Surrogate-model predictions

ML-predicted HSE06 run on silicon-I, vacancy adjacent to Mn at an interstitial site finished: binding energy (positive if they attract) (v_Si(-1) + Mn_i(+1) → v_Si–Mn_i(0)) = 2.86 eV
surrogate HSE06 run on InGaZnO4 (space group P2/m), Hf on Zn's site next to interstitial O, an ordered alloy finished: binding energy (positive if they attract) (Fermi level at the valence band's top) = -0.44 eV
ML-estimated HSE06 run on 4H-silicon carbide (space group P6_3mc, no. 186), Cl dopant on a C site adjacent to a Se dopant on a C site finished: binding energy (positive if they attract) (Fermi level at mid-gap) = -1.34 eV
ML-estimated HSE06 run on monoclinic gallium oxide, O vacancy adjacent to Li at an interstitial site finished: binding energy (positive if they attract) (v_O(0) + Li_i(+1) → v_O–Li_i(+1)) = 0.17 eV
ML-predicted HSE06 run on alpha-gallium nitride, B dopant on a Ga site adjacent to a Re dopant on a Ga site finished: binding energy (positive if they attract) (B_Ga(0) + Re_Ga(0) → B_Ga–Re_Ga(0)) = 0.26 eV
ML-estimated HSE06 run on α-quartz SiO2 (space group P3221), Ag on Si's site next to interstitial N finished: binding energy (positive if they attract) (Fermi level at the conduction band's bottom) = -1.51 eV
surrogate HSE06 run on rutile germanium dioxide, Co at an interstitial site adjacent to H at an interstitial site finished: binding energy (positive if they attract) (Co_i(+2) + H_i(+1) → Co_i–H_i(+3)) = -0.58 eV
estimated HSE06 run on Si2N2O (space group Cmc21), B on Si's site next to Sc on Si's site finished: binding energy (positive if they attract) (Fermi level at the conduction band's bottom) = -0.52 eV
ML-HSE06 run on zinc-blende cadmium telluride (space group F-43m, no. 216), Cd vacancy adjacent to Ni at an interstitial site finished: binding energy (positive if they attract) (between neutral defects) = 1.37 eV
ML-HSE06 run on alpha-SnO (space group P4/nmm), Hf on Sn's site next to Re on Sn's site finished: binding energy (positive if they attract) (Hf_Sn(0) + Re_Sn(+3) → Hf_Sn–Re_Sn(+3)) = 0.05 eV
ML-HSE06 run on rhombohedral perovskite lanthanum aluminate, Mo dopant on a La site adjacent to a Si dopant on an Al site finished: binding energy (positive if they attract) (Mo_La(0) + Si_Al(+1) → Mo_La–Si_Al(+1)) = 0.05 eV
ML-predicted HSE06 run on rutile SnO2 (space group P42/mnm), N on O's site next to Y on Sn's site finished: binding energy (positive if they attract) (N_O(0) + Y_Sn(-1) → N_O–Y_Sn(-1)) = -0.16 eV
estimated HSE06 run on cubic Y2O3 (space group Ia-3), Mn on Y's site next to Zn on Y's site finished: binding energy (positive if they attract) (Fermi level at the conduction band's bottom) = -0.75 eV
ML-predicted HSE06 run on monoclinic HZO (space group Pc, no. 7), La dopant on a Zr site adjacent to N at an interstitial site, an ordered alloy finished: binding energy (positive if they attract) (La_Zr(-1) + N_i(-1) → La_Zr–N_i(-2)) = 0.18 eV
estimated HSE06 run on h-boron nitride, F dopant on a N site adjacent to a Ge dopant on a B site finished: binding energy (positive if they attract) (between neutral defects) = 3.36 eV
ML-HSE06 run on wurtzite AlN (space group P63mc), Ca on Al's site next to interstitial N finished: binding energy (positive if they attract) (between neutral defects) = 2.25 eV
ML-estimated HSE06 run on 2H-WSe2 (space group P63/mmc), C on Se's site next to a vacancy of W finished: binding energy (positive if they attract) (C_Se(0) + v_W(0) + h⁺ → C_Se–v_W(+1)) = 1.2 eV
ML-estimated HSE06 run on theta-alumina, C at an interstitial site adjacent to Na at an interstitial site finished: binding energy (positive if they attract) (C_i(-1) + Na_i(+1) → C_i–Na_i(0)) = 1.13 eV
ML-predicted HSE06 run on zinc-blende aluminum arsenide (space group F-43m, no. 216), I dopant on an As site adjacent to Cl at an interstitial site finished: binding energy (positive if they attract) (Fermi level at the valence band's top) = -0.59 eV
surrogate HSE06 run on diamond-cubic germanium (space group Fd-3m, no. 227), substitutional Li adjacent to F at an interstitial site finished: binding energy (positive if they attract) (Li_Ge(-1) + F_i(+1) → Li_Ge–F_i(0)) = 1.68 eV
ML-estimated HSE06 run on bixbyite In2O3 (space group Ia-3), Nb on In's site next to Zn on In's site finished: binding energy (positive if they attract) (Nb_In(+2) + Zn_In(-1) → Nb_In–Zn_In(+1)) = 1 eV
estimated HSE06 run on ferroelectric orthorhombic hafnium oxide, B dopant on a Hf site adjacent to a La dopant on a Hf site finished: binding energy (positive if they attract) (between neutral defects) = 1.65 eV
surrogate HSE06 run on rutile titanium dioxide (space group P4_2/mnm, no. 136), Na dopant on a Ti site adjacent to F at an interstitial site finished: binding energy (positive if they attract) (between neutral defects) = 0.96 eV
surrogate HSE06 run on ZrSiO4 (space group I41/amd), vacancy of Si next to interstitial Fe finished: binding energy (positive if they attract) (v_Si(-2) + Fe_i(+1) → v_Si–Fe_i(-1)) = 5.18 eV